Estimates from a network trained on simulations for possibly hypothetical materials:

Crystal & Functional & Remark & Work of separation [J/m²] \\
\hline
F-43m AlSb(111)B on R-3m KPrO2(0001) & ML-r2SCAN+rVV10 & this method failed a lab check & 0.69 \\
BiSe$_{2}$(100) on an Au(100) substrate & ML-r2SCAN+rVV10 & this method failed a lab check & 1.31 \\
ZnP$_{2}$(001) on a trigonal Pr$_{2}$O$_{3}$(0001) substrate & ML-r2SCAN+rVV10 & this method failed a lab check & 0.79 \\
PrCd(110) on a Ca$_{2}$SiO$_{4}$(100) substrate & ML-r2SCAN+rVV10 & this method failed a lab check & 1.05 \\
CdTe(110) on a ZnGeP$_{2}$(110) substrate & ML-r2SCAN+rVV10 & this method failed a lab check & 0.53 \\
Ni$_{2}$Si(101) on an InGaP$_{2}$(100) [zincblende (110)] substrate & ML-r2SCAN+rVV10 & this method failed a lab check & 2.05 \\
TiW(110) [bcc (110)] on a LiZnN(110) substrate, coincidence cell 3 & ML-r2SCAN+rVV10 & this method failed a lab check & 3.24 \\
VNi$_{3}$(112) on a Bi$_{2}$TeO$_{5}$(100) substrate & ML-r2SCAN+rVV10 & this method failed a lab check & 1.77 \\
R3m GeTe(11-20) on F-43m ScNiBi(110) & ML-r2SCAN+rVV10 & this method failed a lab check & 1.56 \\
MgTe$_{2}$(100) on an YOF(0001) substrate & ML-r2SCAN+rVV10 & this method failed a lab check & 0.37 \\
Pm-3m LaPb3(110) on F-43m BeTe(110) & ML-r2SCAN+rVV10 & this method failed a lab check & 0.60 \\
InSbS$_{3}$(001) on a CaCrO$_{4}$(100) substrate & ML-r2SCAN+rVV10 & this method failed a lab check & 0.30 \\
Fd-3m NdMg2(111) on R-3m Ca2AsI(0001) & ML-r2SCAN+rVV10 & this method failed a lab check & 0.53 \\
Co$_{2}$MnGa(100) on a Ga$_{2}$AsP(100) [zincblende (110)] substrate & ML-r2SCAN+rVV10 & this method failed a lab check & 2.85 \\
P6222 TaGe2(0001) on P63/mmc MoS2(0001) & ML-r2SCAN+rVV10 & this method failed a lab check & 0.77 \\
Cu$_{2}$CdSnS$_{4}$(001) on a Pr$_{2}$O$_{2}$Te(101) substrate & ML-r2SCAN+rVV10 & this method failed a lab check & 0.88 \\
Pd(110) on a MgB$_{7}$(011) substrate, coincidence cell 3 & ML-r2SCAN+rVV10 & this method failed a lab check & 3.75 \\
Pna21 CdP2(100) on I-42d AgGaSe2(110) & ML-r2SCAN+rVV10 & this method failed a lab check & 0.64 \\
Cmcm BaPd(010) on P-4m2 AlGaAs2(112) [zincblende (110)] & ML-r2SCAN+rVV10 & this method failed a lab check & 0.96 \\
Fm-3m RbH(100) on Fm-3m Cu(110), fit 4 & ML-r2SCAN+rVV10 & this method failed a lab check & 1.22 \\
MoO$_{3}$(100) on a Ru(0001) substrate & ML-r2SCAN+rVV10 & this method failed a lab check & 1.62 \\
SnNb$_{2}$O$_{6}$(001) on a ScAlN$_{2}$(100) [wurtzite (11-20)] substrate & ML-r2SCAN+rVV10 & this method failed a lab check & 2.06 \\
Pm-3m VTc(110) on F-43m CdSe(110) & ML-r2SCAN+rVV10 & this method failed a lab check & 2.09 \\
VP(10-10) on a Ge(100) substrate & ML-r2SCAN+rVV10 & this method failed a lab check & 1.68 \\